# Neural-network predictions (not simulated directly)

We ran ML-r2SCAN + spin-orbit coupling on Fr2NiP2 [Cmcm] and found that its conduction band spin splitting parameter α_c is 0.000 eV Å.
We ran ML-r2SCAN + spin-orbit coupling on RbLiSiP₂ [P1̄] and found that its conduction band spin splitting parameter α_c is 0.000 eV Å.
When FrICl₂ [Cc] is calculated with ML-r2SCAN + spin-orbit coupling, the conduction band spin splitting parameter α_c is 0.189 eV Å.
We ran ML-r2SCAN + spin-orbit coupling on K6H5I [C2/m] and found that its conduction band spin splitting parameter α_c is 0.000 eV Å.